Approximate values: calculated results with some random noise added.

The approximate r2SCAN (Ansatz, on VASP's structure, k points: 4) result for the segregation energy from the bulk of interstitial B in the amorphous film of an a-Co0.50Si0.50/Si contact (site 1, 1 Co and 3 Si neighbors, sample 1) is about -0.8 eV.
Method: approximate HSE06 hybrid DFT; property: transition level below conduction band (0/-1); structure: Mg on Hf's site next to Y on Hf's site in HfO2 (Pca21); value: about 5.17 eV.
The value we adopt for the approximate r2SCAN (Ansatz, on VASP's structure) shift of the electron barrier of the arsenic dopant replacing silicon at site 1 of atomic plane 3 (coordinated by 4 Si) at the interface between silicon and amorphous Mo0.33Si0.67, sample 1 is about -0.51 eV.
Modelling orthorhombic BaAu2P4(001) on top of cubic SnTe(110) with approximate r2SCAN+rVV10 with HSE06 band edges, one finds that the conduction offset (film less substrate) is -0.14 eV.
We consider a Ca–vacancy defect pair (Ca_Zr–V_O) in baddeleyite (zirconium dioxide), for which the approximate r2SCAN meta-GGA lowest energy found relative to the nearest pair (charge 0, 3.96 Å apart) is about 0.8 eV.
